A fitted model's guesses for real and hypothetical materials.

When YNi$_{2}$RhGa$_{4}$ (space group No. 166) is calculated with ML-DFT-r2SCAN, the position of the lowest plasmon resonance is 15.4 eV.
We ran ML-DFT-r2SCAN on Ta$_{15}$Nb$_{20}$Zn$_{4}$C$_{28}$ (space group No. 8) and found that its g(E$_{F}$) is 0.276 per eV per atom.
When Cs$_{2}$KNp$_{3}$Hg$_{3}$O$_{15}$ (space group No. 1) is calculated with ML-r2SCAN with spin–orbit coupling, the r2SCAN band gap with spin-orbit coupling is 0.89 eV.
When La$_{5}$RhZn$_{4}$ (space group No. 123) is calculated with ML-DFT-r2SCAN (remark: probably metallic, and in good metals electrons carry most of the heat), the minimal lattice thermal conductivity (k$_{min}$) is 0.442 W/(m·K).
When PtCu$_{2}$Ag (space group No. 107) is calculated with ML-DFT-r2SCAN, the position of the lowest plasmon resonance is 17.8 eV.
We ran ML-DFT-r2SCAN on Ca2MgN2 (space group Ibam) and found that its electron effective mass along c is 0.33 mₑ.
When TaTi$_{2}$Cu$_{3}$O$_{8}$ (space group No. 227) is calculated with ML-r2SCAN+U, the hydrostatic pressure coefficient of the energy gap is 2 meV/GPa.
We ran ML-r2SCAN+rVV10 on non-crystalline Se-Ge-As (29 at.% Ge and 4 at.% As, balance Se) (remark: a learned potential made the glass) and found that its ⟨CN⟩ is 2.6.
We ran ML-DFT-r2SCAN on Y$_{6}$RhAu$_{2}$ (space group No. 189) and found that its interband imaginary permittivity ε″ at 1.5 eV is 21.5.
We ran ML-DFT-HSE06 on NaSnP (space group No. 156) and found that its linear birefringence is 0.621.
When SiPSe3 (space group R-3) is calculated with ML-DFT-HSE06, the below-gap reflectance is 0.198.
When TaRuNi$_{2}$ (space group No. 123) is calculated with ML-DFT-r2SCAN, the elastic constant C$_{13}$ is 204 GPa.